compound & space group & system & theory & remark & result \\
\hline
LaScO3/La0.5Y0.5ScO3 on PbHf0.25Sn0.75O3(001) & - & - & an ML model of a dielectric-dependent hybrid + spin-orbit coupling & this method failed a lab check & valence band lineup (first layer measured from the second layer) -0.02 eV \\
C4H9N9O5 & P-1 & (001) surface, from the bulk band edges & ML-DFT-r2SCAN & - & ionization potential 6.54 eV \\
K3Mo2O8 & C2/m & - & ML-r²SCAN+U & - & bulk elastic modulus 29.0 GPa \\
PBrCl$_4$ & #129 & - & ML-r²SCAN+rVV10 & - & electron effective mass m* 1.29 m_e \\